Surrogate-model predictions

| crystal | symmetry | case | method | migration barrier [eV] |
|---|---|---|---|---|
| SiC | F-43m | Mo migration by the vacancy mechanism, 3C, on C's site, paired with a vacancy of C, charge -1 | ML-HSE | 4.73 |
| tetragonal ZrO$_{2}$ | - | diffusion of interstitial hafnium, net charge +4 | ML-estimated r²SCAN | 2.6 |
| monoclinic HfO$_{2}$ | - | diffusion of interstitial iron, net charge 0 | surrogate HSE | 2.36 |
| wurtzite BeO | - | diffusion of interstitial phosphorus, singly positive | ML-estimated HSE | 1.3 |
| zinc-blende BAs | - | diffusion of interstitial bromine, singly negative | surrogate r²SCAN | 1.48 |
| zinc-blende GaSb | - | diffusion of interstitial niobium, singly positive | surrogate r²SCAN | 1.28 |
| β-Ga$_{2}$O$_{3}$ | - | diffusion of interstitial bismuth, triply positive | ML-predicted HSE | 1.26 |
| InP | F-43m | vanadium migration by the interstitial mechanism, zinc-blende, charge +3 | estimated HSE | 1.47 |